Estimates, from a fitted model

ML-estimated thermal conductivity [W/(m K)]
rhombohedral NaCa(PO$_{2}$)$_{3}$ (R3, no. 146): 2.19
Sb2S5: 1.70
BaAl$_{2}$S$_{4}$: 1.95
TbFe₀.₂Sc₀.₈O₃: 2.71
K$_{3}$Bi$_{2}$I$_{6}$Cl$_{3}$: 0.276
Na$_{3}$VSe$_{4}$: 0.84
Cs$_{0.05}$K$_{0.95}$CdCl$_{3}$: 0.85
In$_{3}$Al$_{5}$Te$_{3}$: 25.1
Sr$_{3}$Ga$_{0.98}$Al$_{0.02}$Sb$_{3}$: 1.07
Sc$_{0.95}$In$_{0.05}$N$_{0.87}$O$_{0.1}$: 8.5
hexagonal La$_{4.7}$Y$_{0.3}$Sn$_{3}$ (P6$_{3}$/mcm, no. 193): 1.00
Cs4Mn3Bi6S14: 0.63
BaMgCdSb$_{2}$: 1.26
GeNbNi: 10.5
Cd$_{0.967}$Ga$_{0.011}$Al$_{0.011}$Cr$_{2}$Se$_{4}$: 2.89
HfNi$_{0.6}$Nb$_{0.4}$Sn: 6.4
cubic Sm$_{2}$Ti$_{2}$S$_{7}$ (Fd$\bar{3}$m, no. 227): 0.81
Yb$_{1.94}$Sc$_{0.06}$Si$_{2}$O$_{7}$: 4.65
Al$_{4}$HgSb$_{4}$Te: 3.33
V$_{6}$La$_{4}$O$_{21}$: 2.83
CaIn$_{2}$Ge$_{2}$: 2.88
LiPt2N3: 29.9
Mg$_{4}$Tl$_{6}$Sn$_{3}$Ge$_{2}$S$_{14}$: 0.56
CdSn4As4: 8.4